Estimates, from a fitted model

For each compound: ML-estimated thermal conductivity [W/(m K)]; ML-estimated melting point [kelvins]; ML-estimated bulk modulus [gigapascals]; ML-estimated Debye characteristic temperature [K]
S<sub>3</sub>Te: 1.6, 527, 14.3, 170
CdCl<sub>8</sub>Ga<sub>2</sub>: 0.9, 462, 12.5, 160
In<sub>1.7</sub>Ag<sub>0.3</sub>Se<sub>2.9</sub>: 1.6, 1202, 33.7, 180
Al<sub>3</sub>FeNa<sub>3</sub>S<sub>7</sub>: 1.6, 1154, 38.4, 310
DyPdSb: 2.4, 1781, 97, 270
CdGeIn<sub>2</sub>Se<sub>6</sub>: 1.0, 1093, 33.9, 190
BaBr<sub>6</sub>Rb<sub>4</sub>: 0.70, 932, 14.8, 140
Cs(MnAs)2: 1.9, 1322, 28.3, 210
CI<sub>13</sub>In<sub>3</sub>N<sub>2</sub> (P2<sub>1</sub>): 0.66, 458, 9.4, 95
NaCr6Cu3SbS14: 1.8, 1390, 81, 330
Ba2LuSb8Si6Tb15: 1.4, 2004, 66, 250
NiS<sub>6</sub>Ta<sub>3</sub> (P6<sub>3</sub>22): 4.0, 1661, 96, 310
Ca<sub>2.93</sub>Fe<sub>0.07</sub>Al<sub>2</sub>Si<sub>3</sub>O<sub>12</sub>H<sub>0.28</sub>: 5.9, 1905, 165, 810
AlGd<sub>3</sub>O<sub>6</sub>: 3.1, 2387, 145, 420
LaNaO<sub>6</sub>Zr<sub>2</sub> (R-3c): 2.6, 2381, 145, 510
InCl3: 1.7, 681, 13.4, 170